Estimates from a network trained on simulations for known or invented materials.

* MgNbO4 (space group Imma): ML-hybrid DFT (HSE06) formation enthalpy -2.44 eV per atom
* DyNiCuSi2 (space group P6_3/mmc), (21-30) facet: ML-DFT (r2SCAN) surface formation energy 1.68 J/m²
* Ti2Re2C2N (space group P2/m): ML-DFT (r2SCAN) G 209 GPa
* InGa3P4 (space group P-43m): ML-DFT (r2SCAN) hole mass 0.45 m_0
* Rh4ZnGe2 (space group P4/mmm): ML-DFT (r2SCAN) ħω_p 5.51 eV
* ZnGeSb2 (space group P-4m2): ML-DFT (r2SCAN) (remark: without LO-TO splitting) highest-frequency Γ mode without LO–TO splitting 231 cm^-1
* AgIrF5 (space group C2/c): ML-r2SCAN and HSE06 static k value 4.97
* Bi3AlO6 (space group Cm): ML-GW (G0W0@r2SCAN) estimated bandgap 3.63 eV
* AlGaSi4Pt8Au8 (space group R3m), (11-20) facet: ML-DFT (r2SCAN) surface formation energy 1.14 J/m²
* monolayer SnO on IrO2(110): ML-r2SCAN+rVV10 unrelaxed work of separation W_sep 2.11 J/m²
* non-crystalline Si31.5Zn9.4O32.5N26.6: ML-r2SCAN+rVV10 (remark: a learned potential made the glass) per-atom formation energy -1.85 eV per atom
* Hf3Mn on amorphous ZrO2: ML-DFT (r2SCAN) (remark: a learned potential made the glass; this method failed a lab check) gate electrode EWF 3.70 eV
* Y3Si5 (space group P-62m), (11-21) facet: ML-DFT (r2SCAN) work function 3.83 eV
* Sr2Mg3Mn15ZnGe10 (space group Pmmm): ML-DFT (r2SCAN) ħω_p 1.82 eV
* Y6Pd5 (space group C2/m), (20-3) surface: ML-r2SCAN+rVV10 work function 3.21 eV
* non-crystalline Si18Mg14.7Y9Al5.7O12.1N40.5: ML-DFT (r2SCAN) (remark: a learned potential made the glass) static k value 12.5
* CaPdF4 (space group I4/mcm), (112) surface, from the bulk band edges: ML-hybrid DFT (HSE06) E_vac − E_VBM 7.88 eV
* non-crystalline Mg29.2Si12Ti5.1O34.4N19.3: ML-DFT (r2SCAN) (remark: a learned potential made the glass) ΔE_form -2.23 eV per atom
* Cu2MgSiSe2S2 (space group Fmm2), point defect Li_Mg, at the allowed chemical potentials that minimize its formation energy: ML-r2SCAN with HSE06 band edges (remark: further charges may be stable) E_form (EF at midgap) -0.38 eV
* InSn4S8 (space group R-3m): ML-r2SCAN+rVV10 G 22.9 GPa
* non-crystalline Si23Al6.4In6O64.6: ML-r2SCAN+rVV10 (remark: a learned potential made the glass) per-atom formation energy -2.78 eV per atom
* P63/mmc Zr3Al3C5(0001) on F-43m CdS(111)A, fit 2: ML-r2SCAN+rVV10 (remark: this method failed a lab check) work of separation (WoS) 1.78 J/m²
* monoclinic Gd3BiO3(20-1) contacted by orthorhombic AuSn4(001): ML-r2SCAN+rVV10 with HSE06 band edges (remark: this method failed a lab check; 4f levels left out) barrier height ΦBn 0.87 eV
* amorphous SiO2/HfO2 gate stack with 75% V–25% Po oxide dipole layer: ML-DFT (r2SCAN) (remark: a learned potential made the glass; this method failed a lab check; the HfO2 is largely crystalline) Vt shift -0.601 V
* BaAg4Sb2 (space group R-3m), neutral point defect Va_Ag, silver-rich environment: ML-DFT (r2SCAN) E_f 0.11 eV
* MgCo2F8 (space group C2/m): ML-DFT (r2SCAN) hole mass 12.5 m_0
* Y4TeAs2 (space group R-3m), (10-17) surface: ML-DFT (r2SCAN) surface formation energy 0.77 J/m²
* non-crystalline GeTeSe (atomic ratio Ge:Te:Se = 30:51:19): ML-r2SCAN+D3 (remark: a learned potential made the glass) estimated band gap excluding tail states 1.04 eV
* NaLaSbPb2F17 (space group Cm): ML-DFT (r2SCAN) hole mass 17.2 m_0
* HfTiC2 (space group P4/mmm), neutral point defect Va_C, carbon-rich environment: ML-DFT (r2SCAN) E_f 0.67 eV
* CoNi6Si (space group P4/mmm), (113) facet: ML-DFT (r2SCAN) surface formation energy 2.25 J/m²
* Sc18Zn15In8Ga2Sn13 (space group P-62m): ML-DFT (r2SCAN) estimated bandgap 0.00 eV